Estimated by a model fitted to DFT

crystal, functional, remark, work of interfacial separation [J m⁻²]
R-3m PtTe(0001) on P63mc ZnS(0001)A, ML-predicted r2SCAN+rVV10, this method failed a lab check: work of separation, 0.26
TbHg(100) on GaAs(100), ML-predicted r2SCAN+rVV10, this method failed a lab check: work of separation, 2.92